Surrogate-model predictions

surrogate hybrid DFT (HSE06) run on wurtzite GaN, Ni–Al defect pair (Ni(Ga)–Al(Ga)) finished: complex binding energy (Al(Ga)^× + Ni(Ga)^• -> (Al(Ga)–Ni(Ga))^•, positive = bound) = -0.08 eV
estimated hybrid DFT (HSE06) run on 3C-SiC [F-43m], Cl on C's site next to In on Si's site finished: complex binding energy (Cl(C)^•• + In(Si)′ -> (Cl(C)–In(Si))^•, positive = bound) = 1.63 eV
surrogate hybrid DFT (HSE06) run on monoclinic HfO2 [P21/c], Na–Ba defect pair (Na(i)–Ba(Hf)) finished: complex binding energy (Ba(Hf)′′ + Na(i)^• -> (Ba(Hf)–Na(i))′, positive = bound) = 0.72 eV
surrogate hybrid DFT (HSE06) run on Si-I, Mn–F defect pair (Mn(i)–F(i)) finished: complex binding energy (F(i)^• + Mn(i)^• -> (F(i)–Mn(i))^••, positive = bound) = 0.39 eV
ML-hybrid DFT (HSE06) run on bixbyite In2O3, Zn–Be defect pair (Zn(In)–Be(In)) finished: complex binding energy (Be(In)^• + Zn(In)^× -> (Be(In)–Zn(In))^•, positive = bound) = 1.13 eV
ML-estimated hybrid DFT (HSE06) run on alpha-Al2O3 [R-3c], Cd–Ag defect pair (Cd(Al)–Ag(Al)) finished: complex binding energy (Ag(Al)′′ + Cd(Al)′ -> (Ag(Al)–Cd(Al))′′′, positive = bound) = -0.79 eV
ML-estimated hybrid DFT (HSE06) run on ordered Hf0.5Zr0.5O2 [Pc], Ti–Ag defect pair (Ti(Hf)–Ag(Zr)), an ordered alloy finished: complex binding energy (Ag(Zr)^• + Ti(Hf)^× -> (Ag(Zr)–Ti(Hf))^•, positive = bound) = 0.42 eV
ML-predicted hybrid DFT (HSE06) run on wurtzite AlN [P63mc], P on Al's site next to P on N's site finished: complex binding energy (P(Al)^× + P(N)^× -> (P(Al)–P(N))^×, positive = bound) = 1.29 eV
surrogate hybrid DFT (HSE06) run on beta-Ga2O3 [C2/m], interstitial Be next to interstitial Cu finished: complex binding energy (Be(i)^•• + Cu(i)^• -> (Be(i)–Cu(i))^•••, positive = bound) = -0.44 eV
estimated hybrid DFT (HSE06) run on monoclinic ZrO2, Li–Ba defect pair (Li(Zr)–Ba(Zr)) finished: complex binding energy (neutral pair from neutral constituents, positive = bound) = 2.1 eV
ML-estimated hybrid DFT (HSE06) run on anatase TiO2 [I41/amd], Mn on Ti's site next to Sc on Ti's site finished: complex binding energy (Mn(Ti)^••• + Sc(Ti)′ -> (Mn(Ti)–Sc(Ti))^••, positive = bound) = 0.31 eV